Calculated results with some random noise added

monoclinic hafnium oxide in #14, Al–Al complex (Al_Hf–Al_Hf); approximate hybrid DFT (HSE06); E_bind (positive = bound) for Al_Hf (q = 0) + Al_Hf (q = 0) → (Al_Hf–Al_Hf) (q = 0): 1.86 eV
beta-Ga2O3 in C2/m, Ca on Ga's site next to Fe on Ga's site; approximate hybrid DFT (HSE06); E_bind (positive = bound) for Ca_Ga (q = 0) + Fe_Ga (q = 0) → (Ca_Ga–Fe_Ga) (q = 0): 0.85 eV